Estimated by a model fitted to DFT

HfTe2(0001) on K3Sb(0001) was studied in surrogate r2SCAN+rVV10 (remark: this method failed a lab check: work of separation), where its work of separation (WoS) equals 0.45 J m⁻².
Within surrogate r2SCAN+rVV10, Pm-3m Cu3Au(110) on C2/m TiO(001) is found to have a work of separation (WoS) of 2.33 J m⁻².
Pm-3m NdCd(110) on P4/mcc TaTe4(100) was studied in surrogate r2SCAN+rVV10, where its work of separation (WoS) equals 1.43 J m⁻².
W5Si3(101) on YSi(001) was studied in surrogate r2SCAN+rVV10, where its work of separation (WoS) equals 2.94 J m⁻².
Within surrogate r2SCAN+rVV10, a film of Pt(111) on WB(112) (remark: this method has passed no lab check, and failed one on pairs that react) is found to have an interfacial cleavage energy of 4.35 J m⁻².
Within surrogate r2SCAN+rVV10, a film of Nb(110) on SrF2(110) (remark: this method failed a lab check: a work of adhesion's change between two substrates) is found to have an interfacial cleavage energy of 0.67 J m⁻².
MnIr(101) on TiS2(0001) was studied in surrogate r2SCAN+rVV10 (remark: this method failed a lab check: work of separation), where its work of separation (WoS) equals 1.71 J m⁻².
Within surrogate r2SCAN+rVV10, Rb2CaH4(001) on AgTaF6(001) is found to have a work of separation (WoS) of 0.84 J m⁻².
TiC(100) on hexagonal C(0001) was studied in surrogate r2SCAN+rVV10, where its work of separation (WoS) equals 0.41 J m⁻².
Nb3Te4(10-10) on rock-salt NbN(100) was studied in surrogate r2SCAN+rVV10, where its work of separation (WoS) equals 1.43 J m⁻².
TaAs(103) on MgB2(10-11) was studied in surrogate r2SCAN+rVV10, where its work of separation (WoS) equals 1.82 J m⁻².
Ti5Si3(0001) on InTe(111) was studied in surrogate r2SCAN+rVV10, where its work of separation (WoS) equals 2.64 J m⁻².